Surrogate-model predictions

Pmc21 AlGaN2(010) [wurtzite (10-10)] on I4/mcm CsN3(110) was studied in ML-r2SCAN+rVV10, where its W_sep equals 0.21 J/m2.

Within ML-r2SCAN+rVV10, I4/mmm Gd2BiO2(101) on P63/mmc TiSe(10-10) is found to have a W_sep of 1.02 J/m2.

Within ML-r2SCAN+rVV10, P63/mmc Ta2AlC(0001) on P6/mmm YCu5(10-10) is found to have a W_sep of 3.85 J/m2.

TiC(100) on top of OsSb2(110) was studied in ML-r2SCAN+rVV10 (remark: this method failed a lab check: work of separation), where its W_sep equals 1.09 J/m2.

Pm-3m Ca3PN(110) on F-43m ScAuSn(110) was studied in ML-r2SCAN+rVV10, where its W_sep equals 1.5 J/m2.

Within ML-r2SCAN+rVV10, P-3m1 MgI2(0001) on F-43m InP(110) is found to have a W_sep of 0.18 J/m2.

Within ML-r2SCAN+rVV10, Mg(10-10) on top of CoGe2(110) is found to have a W_sep of 1.96 J/m2.

fcc Co(110) on top of Cr2O3(0001) was studied in ML-r2SCAN+rVV10 (remark: this method failed a lab check: work of separation), where its W_sep equals 2.24 J/m2.

Within ML-r2SCAN+rVV10, Be(10-10) on top of PtSi(101) is found to have a W_sep of 2.89 J/m2.

Dy(10-10) on top of BaMg2Sb2(10-11) was studied in ML-r2SCAN+rVV10 (remark: this method failed a lab check: work of separation), where its W_sep equals 1.16 J/m2.

P63/mmc Ru(0001) on P63mc InN(0001)B was studied in ML-r2SCAN+rVV10 (remark: this method failed a lab check: work of separation), where its W_sep equals 3.38 J/m2.

Within ML-r2SCAN+rVV10, P4/mmm Sr2Nb5O9(001) on Fm-3m KI(110) (remark: this method failed a lab check: work of separation) is found to have a W_sep of 0.5 J/m2.

Pm(0001) on top of CsH(100) was studied in ML-r2SCAN+rVV10 (remark: this method failed a lab check: work of separation), where its W_sep equals 0.62 J/m2.

TaB(010) on top of Al(100) was studied in ML-r2SCAN+rVV10, where its W_sep equals 4.39 J/m2.

Within ML-r2SCAN+rVV10, Na3As(10-10) on top of ZnTiO3(0001) is found to have a W_sep of 1.74 J/m2.

F-43m TiNiSn(110) on P-3m1 BaMg2Sb2(0001) was studied in ML-r2SCAN+rVV10, where its W_sep equals 1.56 J/m2.

NiMnSb(111) on top of hexagonal NbN(10-10) was studied in ML-r2SCAN+rVV10, where its W_sep equals 2.73 J/m2.

Hf(0001) on Zr-ended Zr2SnC(0001) was studied in ML-r2SCAN+rVV10 (remark: this method has passed no lab check, and failed one on pairs that react), where its W_sep equals 3.64 J/m2.

Sr(111) on LiGaO2(010) was studied in ML-r2SCAN+rVV10 (remark: this method failed a lab check: a work of adhesion's change between two substrates), where its W_sep equals 2.02 J/m2.

Cr2AlC(10-10) on top of Sn(110) was studied in ML-r2SCAN+rVV10, where its W_sep equals 1.72 J/m2.

Within ML-r2SCAN+rVV10, In(101) on top of BaMg2P2(0001) (remark: this method failed a lab check: work of separation) is found to have a W_sep of 0.79 J/m2.

Pt3Si(110) on top of SnS2(0001) was studied in ML-r2SCAN+rVV10 (remark: this method failed a lab check: work of separation), where its W_sep equals 0.92 J/m2.

Within ML-r2SCAN+rVV10, Cd(0001) on MoSi-ended Mo3Si(001) (A15 structure) (remark: this method has passed no lab check, and failed one on pairs that react) is found to have a W_sep of 1.81 J/m2.

Within ML-r2SCAN+rVV10, C2/c Cu6Sn5(110) on Im-3m Ra(110) is found to have a W_sep of 1.53 J/m2.

Within ML-r2SCAN+rVV10, P4/mcc NbTe4(110) on C2/m ZnV2O6(001) (remark: this method failed a lab check: work of separation) is found to have a W_sep of 0.25 J/m2.

Within ML-r2SCAN+rVV10, Pm-3n Mo3Ge(110) on Pm-3n W(110) is found to have a W_sep of 6.8 J/m2.

P-6m2 LiPd(0001) on Pm-3m TmIn3(110) was studied in ML-r2SCAN+rVV10, where its W_sep equals 2.53 J/m2.

Within ML-r2SCAN+rVV10, Sn(100) on top of CsCl(110) (remark: this method failed a lab check: work of separation) is found to have a W_sep of 0.26 J/m2.

CaGa2As2(10-14) on top of Na2Se(111) was studied in ML-r2SCAN+rVV10, where its W_sep equals 0.51 J/m2.

Pmmn RuB2(110) on I-42d MgSiAs2(110) was studied in ML-r2SCAN+rVV10 (remark: this method failed a lab check: work of separation), where its W_sep equals 1.97 J/m2.

Pm-3m NdHg(100) on Fm-3m ThN(110) was studied in ML-r2SCAN+rVV10, where its W_sep equals 2.47 J/m2.

Ti9Se2(100) on top of Cr(110) was studied in ML-r2SCAN+rVV10, where its W_sep equals 3.42 J/m2.